At the ML-r²SCAN level, Rb2Ti(PO4)2 (P-3) shows a volume per atom of 16.0 Å³/atom.
According to ML-r²SCAN, CaPdPtAl (F-43m) has a Fermi-level density of states of 0.419 per eV per atom.
At the ML-r²SCAN level, BaIn4Se7 (Pc) shows a volume per atom of 31.1 Å³/atom.
According to ML-r²SCAN, CoRh2 (C2/m) has a minimum unscreened plasma frequency of 4.27 eV.